Machine-learning estimates, not calculations

| Compound | Space group | System | Method | Remark | Result |
|---|---|---|---|---|---|
| polar orthorhombic HfO2 | - | Lu-on-Hf substitution as a nearest neighbour of one Sr atom in place of a host Hf atom | ML-predicted HSE06 | shallow levels aren't counted | +1/0 level, VBM-referenced 0.58 eV |
| InGaZnO4 | P2/m | As on Zn's site next to La on Zn's site, an ordered alloy | ML-HSE06 | shallow levels aren't counted | transition level for +2/+1 relative to the VBM 2.94 eV |
| zinc-blende GaAs | - | Cu at an interstitial site next to the Sc_Ga substitutional defect | ML-estimated HSE06 | - | association energy for Sc_Ga(0) + Cu_i(+1) → Sc_Ga–Cu_i(+1) 0.19 eV |
| 2H-MoS2 | P63/mmc | 1NN complex of a single Y atom replacing Mo with one C atom in place of a host S atom | ML-predicted HSE06 | - | binding energy when E_F lies at mid-gap 0.5 eV |
| monoclinic ZrO2 | - | substitutional S on the O site adjacent to La on the Zr sublattice | estimated HSE06 | - | energy gain upon La_Zr(-1) + S_O(+6) → La_Zr–S_O(+5) 1.56 eV |
| C | Fd-3m | Cd_C + V_C complex in charge state 0, diamond-cubic | estimated HSE06 | - | diffusion barrier 8.76 eV |
| hexagonal La2O3 | - | B_La-Zn_La complex | ML-HSE06 | - | fixed-charge binding energy (q = -3) 0.39 eV |
| Si2N2O | Cmc21 | interstitial Bi diffusion, orthorhombic, charge 0 | ML-r2SCAN | - | migration barrier 0.85 eV |
| AlN | - | diffusing Hf interstitials in the +4 charge state, wurtzite | ML-r2SCAN | - | migration barrier 2 eV |
| HfSiO4 | I41/amd | Sb-on-Hf substitution paired with interstitial H at nearest-neighbour distance | surrogate HSE06 | shallow levels aren't counted | (0/-2) level measured from the valence band maximum 5.25 eV |
| alpha-Al2O3 | R-3c | one Be atom in place of a host Al atom directly beside Re substituting for Al | estimated HSE06 | - | neutral complex dissociation energy 4.24 eV |
| 4H-SiC | - | As_C-Ge_C pair | ML-predicted HSE06 | - | binding energy (positive if they attract) (As_C(+1) + Ge_C(0) → As_C–Ge_C(+1)) -0.19 eV |